Output of a DFT surrogate for materials that may not exist

Within ML-r²SCAN, monoclinic thallium vanadium selenide (TlV5Se8) (space group C2/m) is found to have an ε_2^inter(3 eV) of 8.8.
orthorhombic MgInBa intermetallic (space group Pnma) was studied in ML-r2SCAN+rVV10, where its ε_2^inter(3 eV) equals 11.1.
Mn3In18Ni2Pd (space group P-1) was studied in ML-r²SCAN, where its ε_2^inter(3 eV) equals 13.5.
Within ML-r²SCAN, tetragonal MgNi3Al2 intermetallic (space group P4/mmm) is found to have an ε_2^inter(3 eV) of 10.1.
V2Si3Pt12W5 (space group R-3m) was studied in ML-r²SCAN, where its ε_2^inter(3 eV) equals 19.8.
Within ML-r²SCAN, Pt2RhSi (space group C2/m) is found to have an ε_2^inter(3 eV) of 15.9.
cubic NbPtCuNi intermetallic (space group F-43m) was studied in ML-r²SCAN, where its ε_2^inter(3 eV) equals 22.9.
Mn6Co9Ge6B (space group P21/m) was studied in ML-r²SCAN, where its ε_2^inter(3 eV) equals 15.3.
Within ML-r²SCAN, monoclinic Ni5Cu2Zn2 intermetallic (space group C2/m) is found to have an ε_2^inter(3 eV) of 9.9.
Within ML-r²SCAN, triclinic Ag3 C2 Ga3 La5 Si1 (space group P-1) is found to have an ε_2^inter(3 eV) of 10.6.
monoclinic Ge1 La8 Lu2 Si1 Te4 (space group Cm) was studied in ML-r2SCAN+rVV10, where its ε_2^inter(3 eV) equals 8.4.
Within ML-r²SCAN, monoclinic CoPt2In2 intermetallic (space group C2/c) is found to have an ε_2^inter(3 eV) of 12.1.
Within ML-r²SCAN, tetragonal Ca2Au5Al2 intermetallic (space group P4/mmm) is found to have an ε_2^inter(3 eV) of 6.48.
Within ML-r²SCAN, Y2TaPt3Si4 (space group P-4m2) is found to have an ε_2^inter(3 eV) of 12.9.
Within ML-r²SCAN, orthorhombic manganese cobalt boride (MnCoB) (space group Fmmm) is found to have an ε_2^inter(3 eV) of 16.6.
Sc2AgTc (space group Fm-3m) was studied in ML-r²SCAN, where its ε_2^inter(3 eV) equals 13.4.